compound	space group	case	theory	result
Rh₅Ge₃(100) surface	Pbam, No. 55	-	ML-BEEF-vdW, on RPBE's structures	E_ads(O) from BEEF-vdW 0.77 eV
InRuAu₄(001) surface	P2/c, No. 13	-	ML-RPBE	chlorine adsorption energy calculated with the RPBE functional -0.11 eV
Sr₄Sb₂N(001) surface	I4/mmm, No. 139	-	ML-BEEF-vdW, on RPBE's structures	E_ads(H) from BEEF-vdW -0.15 eV
GaAl2	P4/nmm	(001) surface	an ML model of the study of adsorption in HSE06 (starting from r2SCAN's structures)	HSE06 ΔE_ads(H) 0.24 eV
NiAuSn	Cmcm	(112) surface	ML-RPBE	hydrogen adsorption energy calculated with the RPBE functional -0.17 eV
ordered Zr₀.₃₇₅Ti₀.₆₂₅Sb(011̄2) surface	R3̄m, No. 166	-	an ML model of the study of adsorption in HSE06+D4 (starting from r2SCAN's structures)	adsorption energy E_ads of CO calculated using HSE06 with the D4 dispersion correction -2.01 eV
Pt2Al	Pmma	(100) surface	ML-RPBE	hydrogen adsorption energy calculated with the RPBE functional -0.33 eV
LaP₃(130) surface	Cmcm, No. 63	-	ML-RPBE	nitrogen adsorption energy calculated with the RPBE functional 0.21 eV